At the ML-r²SCAN+rVV10 with HSE06 band edges level, the cubic In₂O₃(110)/orthorhombic BaI₂(100) interface shows a VBM of In₂O₃ relative to BaI₂ of -1.06 eV. At the ML-r²SCAN+rVV10 with HSE06 band edges level, Fd-3m Si(100) on Pm-3m RbGeI3(110) shows a VBM of Si relative to RbGeI₃ of -0.76 eV. According to ML-r²SCAN+rVV10 with HSE06 band edges, the trigonal BaMg₂P₂(101̄1)/cubic BaO(100) interface, lattice match 2 has a VBM of BaMg₂P₂ relative to BaO of 1.63 eV. According to ML-r²SCAN+rVV10 with HSE06 band edges, the cubic GaN(110)/cubic SrCl₂(111) interface has a VBM of GaN relative to SrCl₂ of 1.72 eV.